# Estimates from a network trained on simulations for materials that may not exist

[ML-DFT (r2SCAN)] Sn in Fd-3m, dilute Hf solute: heat of solution from its element = 2.01 eV
[ML-DFT (r2SCAN)] CuAg in C2: resistivity at 300 K = 2.74 μΩ cm
[ML-r²SCAN+rVV10] Cs2ZrBr4F2 in C2/m: bulk modulus = 15.1 GPa
[ML-r²SCAN with hybrid band edges] amorphous Y0.7Si0.3O1.65/single-layer MoS2 (remark: a learned potential made the glass; this method failed a lab check): electron barrier = 3.33 eV
[ML-r²SCAN+rVV10] C14H12BrNO in P-1: bulk modulus = 12.3 GPa
[ML-hybrid DFT (HSE06)] SrGe2O4 (001) in P2_1/c, from the bulk band edges: ionization potential = 6.25 eV
[ML-DFT (r2SCAN)] crystalline Hf3TaC4/amorphous ZrO2 stack (remark: a learned potential made the glass): unrelaxed work of separation = 2.15 J/m²
[an ML model of the study of adsorption in HSE06 (starting from r²SCAN's structures)] Pu3Se4 (201) in Cmmm: adsorption energy of H by HSE06 = 0.14 eV